Approximate values from a learned model for possibly hypothetical materials.

Cu3Au(111) in contact with rutile-type TiO2(100) | ML-r2SCAN+rVV10 with HSE06 band edges | electron barrier 0.29 eV
MnPt6Al5 (C2/m, no. 12) | ML-r²SCAN | formation energy -0.99 eV/atom
Mg3Tl6CdTe7 (P-6m2, no. 187), (10-10) facet | ML-r²SCAN | surface energy 0.19 J/m2
KNbO3/PbZr0.25Ti0.75O3, strained to NdScO3 (001) | an ML model of a dielectric-dependent hybrid with spin–orbit coupling (remark: this method failed a lab check) | hole barrier from the first layer into the second -0.77 eV